Neither calculated nor measured, every value below is a machine-learned model's estimate of what the named method would find. Some random noise has been added.

For the interstitial trapping energy for the defect in diamond cubic Si (Fd-3m) made by adding an extra oxygen atom between lattice sites to the Be3V cluster (remark: all defects neutral), the estimated HSE value is about 2.4 eV.
Entry for a calcium-on-germanium substitution paired with a niobium-on-silicon substitution in zincblende SiGe (F-43m, ordered alloy): estimated HSE binding energy (positive if they attract) (between neutral defects) = 3.5 eV.
Evaluating the binding energy E$_b$ (> 0 is attractive) for neutral pair from neutral constituents for a B–Cd defect pair (B$_\text{Ge}$–Cd$_\text{Ge}$) in germanium (Ge) with estimated HSE gives about 0.34 eV.
Question: For interstitial niobium trapped by a vacancy whose nearest neighbours include one Be in Ge, what is the trap binding energy (last interstitial only, all species neutral, positive if trapped) in estimated HSE? Answer: 3.3 eV.
For reference, the estimated HSE pair binding energy (positive = bound) for neutral defects for an Al substitutional next to a Mn substitutional in Ge (germanium) is 0.4 eV.
In this work, the attachment energy (one extra neutral interstitial joining a neutral cluster, positive if bound) for an extra fluorine atom between lattice sites added to the As3V cluster in diamond cubic Si (Fd-3m) at the estimated HSE level is 3.1 eV.
Method: estimated HSE; property: total binding energy (energy released on assembling the neutral cluster from isolated neutral defects); structure: a cluster of two Se and two N substituted next to a vacancy in germanium; value: 8.0 eV.
For the trapping energy (energy released when the neutral cluster binds one more neutral interstitial) for a monovacancy with one P substituted in its first shell in diamond cubic elemental silicon (Fd-3m) with interstitial gold attached, the estimated HSE value is 5.4 eV.
